Estimates, from a fitted model

# ML-estimated Debye temperature [kelvin]; ML-estimated T_m [K]
LaAl0.44Ni4.56 (space group P6/mmm), 370, 1571
V0.2Cu0.8, 340, 1256
Fe4 O9 Si6 Tb1 (space group P4_2/nmc), 590, 1556
Eu3 Pd5, 200, 1470
Cu2 Ge1 Ni1, 320, 1070
K1 Mg2 Sn2, 240, 971
Ga3 Sn2, 220, 423
SrMn0.52Cu0.48Sb2, 220, 1171
Ca3 F5 O3 Sb1, 410, 1593
Sr0.1Ba0.9AlGe, 250, 1352
V2.66Rh4.3Ir0.7B2, 420, 1704
Ba1 In1 Ir1, 150, 1263
Ni15 Ru5 Si2 (space group P4_2/n), 400, 1531
Ru3Cd14, 220, 956
Re3Ge6.7Ga0.3 (space group Cmcm), 430, 1559
Nb0.82Zr0.18, 240, 2239